Formula & Space group & Case & Functional & Remark & Result \\
\hline
Ca4SnBi4 & No. 19 & - & ML-DFT (r2SCAN) & - & average linear thermal expansion coefficient at 300 K 16.8 ppm/K \\
KLiMgTe2 & No. 10 & absolute temperature 300 K & ML-r²SCAN+rVV10 & - & phonon thermal conductivity of the isotopically pure crystal 1.72 W m-1 K-1 \\
(100) Be2PtO4 surface & No. 82 & - & ML-DFT (r2SCAN) & - & E_vac − E_VBM 6.54 eV \\
Zr–Mo amorphous alloy (83 at.% Zr and 17 at.% Mo) & - & - & ML-DFT (r2SCAN) & a learned potential made the glass; the modulus is about 15% above a fully relaxed glass's & modulus of elasticity 67 GPa \\
amorphous La0.7Ba0.3O1.16N0.13 on 4H-SiC & - & - & ML-r²SCAN with hybrid band edges & a learned potential made the glass; this method failed a lab check & ΔEc (La0.7Ba0.3O1.16N0.13 relative to 4H-SiC) -0.31 eV \\
Zn3Fe8AlO16 & No. 6 & - & ML-r²SCAN+U & - & bulk modulus 189 GPa \\
amorphous Ge19Si19Se62 & - & - & ML-r²SCAN+rVV10 & a learned potential made the glass & formation energy per atom -0.29 eV/atom \\
Y8BTe4Se3 & No. 123 & - & ML-r²SCAN+rVV10 & - & estimated electronic band gap 0.00 eV \\